Surrogate-model predictions

B6P (10-11)/CsH (100)
functional: ML-r2SCAN+rVV10
work of separation: 0.41 J/m²

Pt2Si (100)/Rb2HgO2 (001)
functional: ML-r2SCAN+rVV10
remark: this method failed a lab check: work of separation
work of separation: 0.43 J/m²

NiSi2 (110)/WO3 (001)
functional: ML-r2SCAN+rVV10
remark: this method failed a lab check: work of separation
work of separation: 1.01 J/m²

rhombohedral LaAlO3 (01-12)/B6O (01-12)
functional: ML-r2SCAN+rVV10
work of separation: 2.64 J/m²

ScPt3 (111)/cubic ZrO2 (111)
functional: ML-r2SCAN+rVV10
remark: this method failed a lab check: work of separation
work of separation: 1.46 J/m²

V2AlC (0001)/hexagonal ZnS (0001)A
functional: ML-r2SCAN+rVV10
remark: this method failed a lab check: work of separation
work of separation: 2.09 J/m²

Pd (111)/Sc5Ge3 (0001)
functional: ML-r2SCAN+rVV10
work of separation: 4.27 J/m²

Im-3m Ir3Ge7(100) on F-43m CuI(100)
functional: ML-r2SCAN+rVV10
remark: this method failed a lab check: work of separation
work of separation: 1 J/m²

Lu (0001)/TaSb2 (10-1)
functional: ML-r2SCAN+rVV10
work of separation: 2.45 J/m²

MnIr (101)/TaIr3 (100)
functional: ML-r2SCAN+rVV10
work of separation: 5.27 J/m²

I41/amd BaCu2O2(001) on I-4 ZnIn2Se4(100)
functional: ML-r2SCAN+rVV10
work of separation: 0.79 J/m²

Pnma Co2Si(001) on I4/mmm TiGa3(001)
functional: ML-r2SCAN+rVV10
work of separation: 3.75 J/m²

P63mc ZnS(0001)B on P-3m1 Ge2Sb2Te5(0001)
functional: ML-r2SCAN+rVV10
work of separation: 0.26 J/m²

Fm-3m HfO2(110) on F-43m InP(110)
functional: ML-r2SCAN+rVV10
work of separation: 0.77 J/m²

TaIr3 (100)/LaCuOSe (102)
functional: ML-r2SCAN+rVV10
remark: this method failed a lab check: work of separation
work of separation: 2.52 J/m²

P213 PtAl(110) on Pbcn V2C(010)
functional: ML-r2SCAN+rVV10
work of separation: 3.73 J/m²